Estimates for ideal, clean interfaces

We ran ML-estimated r2SCAN+rVV10 on rock-salt thulium nitride (100)/orthorhombic SrCaSi (100) and found that its work of separation is 0.87 J/m².
When I4/mcm Cr5B3(001) on Im-3m Nb(100) is calculated with ML-estimated r2SCAN+rVV10, the work of separation is 4.88 J/m².
We ran ML-estimated r2SCAN+rVV10 on I4/mmm Pt2Si(101) on Pm-3m Ti3AlN(110) and found that its work of separation is 4.47 J/m².
When α-V₃S (110)/tetragonal niobium phosphide (001) is calculated with ML-estimated r2SCAN+rVV10, the work of separation is 3.81 J/m².
We ran ML-estimated r2SCAN+rVV10 on cubic thorium mononitride (100)/hexagonal strontium (0001) and found that its work of separation is 1.02 J/m².
We ran ML-estimated r2SCAN+rVV10 on the Nb-terminated niobium diboride (0001) (aluminium diboride structure)–cerium (001) interface (remark: this method has passed no lab check, and failed one on pairs that react) and found that its work of separation is 3.37 J/m².
We ran ML-estimated r2SCAN+rVV10 on hexagonal cobalt (0001)/cubic calcium (111) and found that its work of separation is 2.57 J/m².
We ran ML-estimated r2SCAN+rVV10 on C2/c ZrMo2O8(001) on Fm-3m BaO(100) and found that its work of separation is 0.59 J/m².
We ran ML-estimated r2SCAN+rVV10 on monoclinic bismuth dioxide (111)/hexagonal tungsten diselenide (0001) and found that its work of separation is 0.4 J/m².
We ran ML-estimated r2SCAN+rVV10 on hexagonal titanium monoselenide (101̄0)/ZrSi2-type hafnium digermanide (001) and found that its work of separation is 1.26 J/m².
We ran ML-estimated r2SCAN+rVV10 on P-62m Pt2Ge(11-21) on C2/m AlNbO4(20-1) (remark: this method failed a lab check: work of separation) and found that its work of separation is 0.66 J/m².
We ran ML-estimated r2SCAN+rVV10 on tetragonal VNi₃ (112)/hexagonal cobalt (101̄0) and found that its work of separation is 4.56 J/m².
When silicon carbide (110) [F4̄3m]/rhombohedral gallium oxide (011̄2) is calculated with ML-estimated r2SCAN+rVV10, the work of separation is 2.79 J/m².
When trigonal Ti₃O (0001)/cubic praseodymium hexaboride (111) is calculated with ML-estimated r2SCAN+rVV10, the work of separation is 3.7 J/m².
We ran ML-estimated r2SCAN+rVV10 on B20 PdGa (100)/fcc rhodium (111) and found that its work of separation is 3.47 J/m².
We ran ML-estimated r2SCAN+rVV10 on cubic YMg (110)/wurtzite-derived Zn₂PN₃ (100) (remark: this method failed a lab check: work of separation) and found that its work of separation is 2.14 J/m².
We ran ML-estimated r2SCAN+rVV10 on bcc vanadium (100)/tetragonal germanium dioxide (100) (remark: this method failed a lab check: work of separation) and found that its work of separation is 5.16 J/m².
We ran ML-estimated r2SCAN+rVV10 on γ-AgI (110)/cubic zinc diselenide (110) and found that its work of separation is 0.6 J/m².
We ran ML-estimated r2SCAN+rVV10 on Pm-3m TmTl(111) on R-3m Ba2PCl(0001) (remark: this method failed a lab check: work of separation) and found that its work of separation is 0.93 J/m².
We ran ML-estimated r2SCAN+rVV10 on CsCl-type TmTl (110)/orthorhombic Pd₃B (001) and found that its work of separation is 3.13 J/m².
When β-Mo₂N (100)/hcp osmium (101̄0) is calculated with ML-estimated r2SCAN+rVV10, the work of separation is 4.77 J/m².
When tetragonal Nb₄N₅ (001)/trigonal CaIr₂P₂ (101̄0) is calculated with ML-estimated r2SCAN+rVV10 (remark: this method failed a lab check: work of separation), the work of separation is 1.9 J/m².
We ran ML-estimated r2SCAN+rVV10 on AuCu3-type TmIn₃ (110)/monoclinic tantalum ditelluride (201̄) and found that its work of separation is 1.08 J/m².
We ran ML-estimated r2SCAN+rVV10 on cubic MgAg (100)/tantalum nitride (112̄0) [P6̄2m] and found that its work of separation is 2.34 J/m².
We ran ML-estimated r2SCAN+rVV10 on Pnma NiGe(101) on Pm-3m CuAu3(110) and found that its work of separation is 2.54 J/m².
We ran ML-estimated r2SCAN+rVV10 on fcc copper (111)/L21 Co₂FeAl (111) and found that its work of separation is 3.52 J/m².
We ran ML-estimated r2SCAN+rVV10 on cubic niobium monoxide (100)/1T-PdTe₂ (0001) and found that its work of separation is 2.21 J/m².
We ran ML-estimated r2SCAN+rVV10 on hexagonal nickel antimonide (101̄0)/hexagonal ruthenium (101̄0) and found that its work of separation is 2.73 J/m².
We ran ML-estimated r2SCAN+rVV10 on pyrite-type palladium diantimonide (110)/fluorite-type nickel disilicide (110) and found that its work of separation is 1.9 J/m².
When the zinc aluminate (001) (spinel structure)–copper (001) interface is calculated with ML-estimated r2SCAN+rVV10 (remark: this method failed a lab check: a work of adhesion's change between two substrates), the work of separation is 0.99 J/m².
We ran ML-estimated r2SCAN+rVV10 on cubic MgAg (100)/orthorhombic calcium zirconate (100) (remark: this method failed a lab check: work of separation) and found that its work of separation is 1.27 J/m².
When cubic TaIr₃ (100)/orthorhombic palladium diselenide (001) is calculated with ML-estimated r2SCAN+rVV10 (remark: this method failed a lab check: work of separation), the work of separation is 2.58 J/m².